Calculated results with some random noise added

approximate HSE06 gives a single Hf vacancy next to the H interstitial in HfO2 in Pca21 (remark: v_Hf–H_i(-5) may not be converged) a -3/-5 level relative to the VBM of 5.58 eV.
approximate HSE06 gives the nearest-neighbour pair of the Al_Si substitutional defect and substitutional N on the O site in α-quartz SiO2 in P3221 a transition level for -1/-2 relative to the VBM of 5.84 eV.
approximate HSE06 gives a Ge_Y substitution in bixbyite Y2O3 (remark: some electrons of Ge_Y(-2) may be the host's own) a transition level above valence band (-1/-2) of 5.25 eV.
approximate HSE06 predicts that a single H interstitial in the first coordination shell of a vacancy left by a missing Ge atom in SiGe, ordered as zinc blende (the real alloy is random) (remark: v_Ge–H_i(0) can rearrange into a lower defect; v_Ge–H_i(-1) can rearrange into a lower defect) has a transition level above valence band (0/-1) of 0.47 eV.
approximate HSE06 predicts that a H atom at an interstitial site paired with an O_i interstitial in β-Ga2O3 has a +2/+1 charge-state transition energy above the VBM of 0.94 eV.
approximate HSE06 gives the 1NN complex of the F-on-O substitution with a vacancy on the La sublattice in hexagonal La2O3 in P-3m1 (remark: F_O–v_La can rearrange into a lower defect) a -2/-3 thermodynamic level (from VBM) of 5.36 eV.
approximate HSE06 gives Cd substituting for In next to a P atom occupying an In site in cubic InP in F-43m a position of the +1/0 level above the VBM of 1.25 eV.
approximate HSE06 predicts that the N_As-Li_i complex in cubic GaAs (remark: the host may rearrange around N_As–Li_i(-1)) has an energy of the +1/-1 transition above the valence band top of 0.84 eV.
approximate HSE06 gives Ge occupying one Si site and one F atom in place of a host C atom on neighbouring sites in 4H-SiC a +1/0 thermodynamic level (from VBM) of 3.42 eV.
approximate HSE06 gives Re on the Mo site beside C at a S site in bulk 2H-MoS2 a thermodynamic +1/0 level above the valence band of 0.38 eV.
approximate HSE06 predicts that magnesium on the aluminum site beside a Li_Al substitution in wurtzite AlN has a transition level above valence band (0/-1) of 0.74 eV.
approximate HSE06 gives the Ge_Si-V_N complex in β-Si3N4 a ε(-2/-3) referenced to the valence band edge of 4.47 eV.
approximate HSE06 gives F on O's site next to Ge on Zr's site in baddeleyite (ZrO2) a +1/-1 ionization level above the VBM of 3.62 eV.
approximate HSE06 predicts that O in place of one P atom beside substitutional O on the P sublattice in zinc-blende GaP (remark: the host may rearrange around O_P–O_P(0)) has a transition level above valence band (0/-2) of 1.91 eV.
approximate HSE06 predicts that Ge on Al's site next to a vacancy of Al in α-Al2O3 (remark: Ge_Al–v_Al can rearrange into a lower defect) has a 0/-1 charge-state transition energy above the VBM of 1.55 eV.
approximate HSE06 predicts that a single B atom replacing Mg next to a vacancy on the O sublattice in rock-salt MgO (remark: B_Mg–v_O can rearrange into a lower defect) has a transition level above valence band (+3/+2) of 2.5 eV.